Surrogate-model predictions

[estimated r²SCAN+rVV10] Co2MnSi (111) on a V3Si (100) substrate: separation work = 4.9 J/m²
[estimated r²SCAN+rVV10] P6/mmm BaAg5(10-10) on I4/mmm NbGa3(101): separation work = 2.01 J/m²
[estimated r²SCAN+rVV10] SrMnO3 (100) on a hexagonal ZnS (10-10) substrate: separation work = 1.13 J/m²
[estimated r²SCAN+rVV10] P4/mmm Sr2Nb5O9(001) on Cmcm YGe3(001): separation work = 1.26 J/m²
[estimated r²SCAN+rVV10] Im-3m Fe(111) on R-3m Ge4As2Te7(0001) (remark: this method failed a lab check: work of separation): separation work = 2.23 J/m²
[estimated r²SCAN+rVV10] TiRe (110) on a Cs (111) substrate: separation work = 1.06 J/m²
[estimated r²SCAN+rVV10] NiSi (001) on a MgAl2Se4 (0001) substrate (remark: this method failed a lab check: work of separation): separation work = 0.34 J/m²
[estimated r²SCAN+rVV10] P42/mnm RuO2(100) on Pnma PtSi(100): separation work = 2.34 J/m²
[estimated r²SCAN+rVV10] Ti3AlC (110) on a SrZrN2 (10-14) substrate (remark: this method failed a lab check: work of separation): separation work = 2.24 J/m²
[estimated r²SCAN+rVV10] VN (100) on a CaMg2Bi2 (0001) substrate (remark: this method failed a lab check: work of separation): separation work = 0.86 J/m²
[estimated r²SCAN+rVV10] Y3GaO6 (110) on a Ge (111) substrate: separation work = 1.07 J/m²
[estimated r²SCAN+rVV10] Mo5Ge3 (101) on a TiO2 (101) (I41/amd) substrate (remark: this method failed a lab check: work of separation): separation work = 1.64 J/m²
[estimated r²SCAN+rVV10] Ce (111) in contact with Si-terminated Mo3Si (110) (A15 structure) (remark: this method has passed no lab check, and failed one on pairs that react): ideal work of separation (W_sep) = 3.26 J/m²
[estimated r²SCAN+rVV10] C2/m NbSb2(20-1) on P42/mnm SnO2(101) (remark: this method failed a lab check: work of separation): separation work = 1.4 J/m²
[estimated r²SCAN+rVV10] I-42d CuGaS2(110) on P4/nmm TmOI(001): separation work = 0.23 J/m²
[estimated r²SCAN+rVV10] YH2 (110) on an YRh2 (110) substrate: separation work = 2.81 J/m²
[estimated r²SCAN+rVV10] MgAl2O4 (111) on a LuNbO4 (110) substrate: separation work = 2.4 J/m²
[estimated r²SCAN+rVV10] hexagonal Co (10-10) on a MgBr2 (0001) substrate (remark: this method failed a lab check: work of separation): separation work = 0.23 J/m²
[estimated r²SCAN+rVV10] tetragonal YSi2 (001) on a SrWO4 (101) substrate (remark: this method failed a lab check: work of separation): separation work = 0.54 J/m²
[estimated r²SCAN+rVV10] MoB2 (10-11) on a PtCoO2 (01-12) substrate: separation work = 3.25 J/m²
[estimated r²SCAN+rVV10] Pm-3m FeNi3(100) on Fm-3m YP(100): separation work = 2.74 J/m²
[estimated r²SCAN+rVV10] Nb5B6 (010) on a Cr (111) substrate: separation work = 4.14 J/m²
[estimated r²SCAN+rVV10] CoPt (001) on a fcc Co (110) substrate: separation work = 4.29 J/m²
[estimated r²SCAN+rVV10] Cs (110) on a CuAlS2 (101) substrate (remark: this method failed a lab check: work of separation): separation work = 0.88 J/m²